About these data: all values are estimated by a machine-learned model of the named method and are neither calculated nor measured. Some random noise has been added.

The ML-estimated r2SCAN functional places the interfacial segregation energy (energy at the preferred interface site, taking the semiconductor interior as zero) for the Nb3Ge/Ge(111) interface with B on a host lattice site (remark: an idealized interface) at -1.3 eV.
The association energy (neutral pair from neutral constituents, isolated defects minus complex) obtained with ML-estimated HSE06 for the v_Si-F_Si associate in zincblende Si0.5Ge0.5 (F-43m, No. 216, ordered arrangement of the alloy atoms) is 2.20 eV.
For a system consisting of the Sn(100)/Mo-terminated Mo2B(001) interface after the addition of H at 0.40 monolayer coverage (remark: this method has passed no lab check, and failed one on pairs that react), the ML-estimated r²SCAN+rVV10 relaxed film-substrate work of separation is 2.46 J/m².
For a system consisting of Al at a site normally held by Si located at the Si(111)/CaAl2 boundary (remark: an idealized interface), the ML-estimated r2SCAN segregation energy (dopant energy at the best interface site minus that inside the semiconductor) is -1.31 eV.
The ML-estimated r2SCAN prediction for the relaxed separation energy per unit area of Pt(001) deposited over B impurities at 1.4e15 cm⁻² on Re-terminated ReB2(0001) (remark: not checked against measurements) is 4.3 J/m².
This section concerns the Ag–Ti complex (Agᵢ–Tiᵢ) in zinc-blende GaP, whose complex binding energy (positive = bound) for neutral defects in ML-estimated HSE06 is 0.7 eV.
With ML-estimated HSE06, the association energy (neutral pair from neutral constituents, energy cost of separating the pair) for a vacancy of Ga next to Ti on Ga's site in CuAu-I ordered InGaAs2 (P-4m2, an ordered alloy) is 0.72 eV.
